Learned estimates of DFT results for real and hypothetical materials

molybdenum, Fe at infinite dilution; ML-r2SCAN; heat of solution from its element 0.6 eV
palladium, Sr at infinite dilution; ML-r2SCAN; heat of solution from its element -0.6 eV
Ru [P63/mmc], dilute Sr solute; ML-r2SCAN; heat of solution from its element 4.8 eV
aluminium, Mn at infinite dilution; ML-r2SCAN; heat of solution from its element -0.6 eV
elemental tin [Fd-3m], S at infinite dilution; ML-r2SCAN; heat of solution from its element 0.3 eV
elemental sodium [P63/mmc], Ti at infinite dilution; ML-r2SCAN; heat of solution from its element 1.5 eV
In [Fm-3m], dilute Ag solute; ML-r2SCAN; heat of solution from its element 0.2 eV
Re [P63/mmc], dilute Y solute; ML-r2SCAN; heat of solution from its element 2.7 eV
iridium [Fm-3m], In at infinite dilution; ML-r2SCAN; heat of solution from its element 0.5 eV
Mn [P4132], dilute Sr solute; ML-r2SCAN; heat of solution from its element 3.0 eV
Ag [Fm-3m], dilute Se solute; ML-r2SCAN; heat of solution from its element 0.1 eV